Estimates for ideal, clean interfaces

Pm-3m PrHg(100) on top of R3m BaTiO3(11-20) by ML-estimated r2SCAN+rVV10 (remark: this method failed a lab check: work of separation) => work of separation 1.8 J m⁻²
Fm-3m Ni(111) on top of Pm-3m MgAg(110) by ML-estimated r2SCAN+rVV10 => work of separation 3 J m⁻²
Cmcm CrB(111) on top of Pbam Ti9Se2(010) by ML-estimated r2SCAN+rVV10 => work of separation 3 J m⁻²
Pm-3n V3Ge(111) on Fm-3m Rb2PtCl6(111) by ML-estimated r2SCAN+rVV10 (remark: this method failed a lab check: work of separation) => work of separation 1.8 J m⁻²
Pm-3m VTc(110) on top of Ia-3 Gd2O3(110) by ML-estimated r2SCAN+rVV10 (remark: this method failed a lab check: work of separation) => work of separation 2.2 J m⁻²
I-42d ZnSnSb2(110) on top of Fm-3m PbSe(100) by ML-estimated r2SCAN+rVV10 => work of separation 0.6 J m⁻²
Bi(0001) on ZnWO4(010) (wolframite structure) by ML-estimated r2SCAN+rVV10 (remark: this method failed a lab check: a work of adhesion's change between two substrates) => work of separation 0.3 J m⁻²
Pm-3n Nb3Au(110) on top of Cmcm NaAlF4(010) by ML-estimated r2SCAN+rVV10 (remark: this method failed a lab check: work of separation) => work of separation 0.6 J m⁻²
Fd-3m HfW2(111) on top of Fm-3m ZrO2(111) by ML-estimated r2SCAN+rVV10 (remark: this method failed a lab check: work of separation) => work of separation 2.4 J m⁻²
P2_1/c Pt5Se4(001) on top of P-6m2 LiPd(10-10) by ML-estimated r2SCAN+rVV10 => work of separation 2.1 J m⁻²
Im-3m W(110) on top of P2_13 RhSi(100) by ML-estimated r2SCAN+rVV10 => work of separation 4.4 J m⁻²
Pna21 BiInO3(010) on Cmc21 BaMgF4(010) by ML-estimated r2SCAN+rVV10 => work of separation 0.7 J m⁻²